Learned estimates of DFT results for materials that may not exist (not first-principles results).

manganese(II) metaphosphate in #176 / ML-HSE06 / electronic permittivity: 2.5
WBi6O12 in #148 / ML-HSE06 / electronic permittivity: 5.6
TaNa2CsSe4 in #62 / ML-r²SCAN / electronic permittivity by r2SCAN: 4.0
ordered Mg0.2Zn0.4Cd0.4O in #4 / ML-HSE06 / electronic permittivity: 3.9
VNb2Ca6NaN8 in #63 / ML-r²SCAN / electronic permittivity by r2SCAN: 8.0
Ca3WO6 in C2/m / ML-HSE06 / electronic permittivity: 3.8
Hf2CaLi2N4 in #1 / ML-r²SCAN / electronic permittivity by r2SCAN: 6.6
TiEu2O5 in #173 / ML-r²SCAN / electronic permittivity: 4.8